* C22H20CdN6O10 [P-1]: ML-HSE06 hybrid DFT estimated electronic band gap 3.59 eV
* β-Al1.25In0.5Ga0.25O3/β-In0.25Ga1.75O3 on β-Al1.5In0.25Ga0.25O3(001): an ML model of a dielectric-dependent hybrid + spin-orbit coupling (remark: this method failed a lab check) electron barrier from the first layer into the second layer -0.57 eV
* Ti2Fe [Pnma]: ML-r2SCAN meta-GGA intrinsic resistivity at 300 K 68 μΩ-cm
* Ni3Ru electrode on a-ZrO2: ML-r2SCAN meta-GGA (remark: a learned potential made the glass) W_sep (unrelaxed) 1.98 J/m^2